Within ML-r2SCAN+D3, amorphous As23Ge10Se61Te6 (remark: a learned potential made the glass) is found to have a formation energy per atom of -0.06 eV atom⁻¹. Li<sub>2</sub>TlInS<sub>4</sub> (I-4, #82) was studied in ML-HSEsol, where its estimated VBM–CBM gap equals 2.62 eV. GdHfMgPtRh (P-3m1) was studied in ML-r²SCAN, where its shear modulus G equals 37.9 GPa. Within ML-r2SCAN+rVV10, Fr2NbBr4Cl2 (I4/mmm) is found to have an effective mass of a hole (m*<sub>h</sub>) of 9.8 m0. NaNb<sub>3</sub>S<sub>3</sub> (P6<sub>3</sub>/mmc, #194) was studied in ML-r²SCAN, where its estimated VBM–CBM gap equals 0.00 eV. Mo in dilute solid solution in elemental silver (Ag) (P6<sub>3</sub>/mmc, #194) was studied in ML-r²SCAN, where its heat of solution ΔH<sub>sol</sub> from the pure element equals 2.62 eV. BaSn0.5Ge0.5O3/Sr0.5Ca0.5HfO3 on NdScO3(001) was studied in an ML model of a dielectric-dependent hybrid with spin–orbit coupling (remark: this method failed a lab check), where its conduction band offset E<sub>c</sub>(Sr<sub>0.5</sub>Ca<sub>0.5</sub>HfO<sub>3</sub>) − E<sub>c</sub>(BaSn<sub>0.5</sub>Ge<sub>0.5</sub>O<sub>3</sub>) equals 3.95 eV. Within ML-r²SCAN, the neutral Se vacancy in NiPtSe<sub>2</sub> (P4<sub>2</sub>/m, #84) (in the selenium-rich limit) is found to have a defect formation energy of 3.44 eV.